Machine-learning estimates, not calculations

We ran estimated r2SCAN+rVV10 on hexagonal SrAs (10-10) on a pyrite-type PtAs2 (110) substrate and found that its W_sep is 1.88 J m⁻².